compound, method, shortest distance across the interface [angstrom]
Fd-3m HfW2(111) on Pa-3 MgSe2(100), ML-r2SCAN+rVV10, 2.53
Ti2AlN (0001)/CuInS2 (103) interface, ML-r2SCAN+rVV10, 2.34
R-3 ZnPdF6(01-12) on P63mc GaN(10-10), ML-r2SCAN+rVV10, 1.82
"I-4 Zr3Te(110) on P-6m2 TaN(10-11), fit 2", ML-r2SCAN+rVV10, 2.36
rhombohedral Ga2O3 (0001)/Cu2O (111) interface, ML-r2SCAN+rVV10, 1.90
monoclinic MoO2 (10-1)/InSe (0001) (P6_3/mmc) interface, ML-r2SCAN+rVV10, 3.10
P4/mbm Nb3Si2(110) on Pm-3m ZrIr3(111), ML-r2SCAN+rVV10, 2.42
BaMoO4 (001)/BaF2 (111) interface, ML-r2SCAN+rVV10, 2.55
R-3m Bi2Se3(0001) on Fm-3m Rb2S(111), ML-r2SCAN+rVV10, 3.42
"SiO2 (001) (I-42d)/Rb2PaF7 (001) interface, coincidence cell 2", ML-r2SCAN+rVV10, 1.59
P4132 Mo3Al2C(110) on Fm-3m ZrO2(111), ML-r2SCAN+rVV10, 1.82
Sc2Se3 (001)/Ho2O2Se (0001) interface, ML-r2SCAN+rVV10, 2.00
α-W (110)/Ga4GeO8 (001) interface, ML-r2SCAN+rVV10, 2.00
Pm-3m BaMoO3(100) on P-3m1 Mg3Nb6O11(11-20), ML-r2SCAN+rVV10, 1.91
V (110)/Sc5Ge3 (10-10) interface, ML-r2SCAN+rVV10, 2.51
"Li (110)/Sc5Ge3 (10-10) interface, coincidence cell 2", ML-r2SCAN+rVV10, 2.59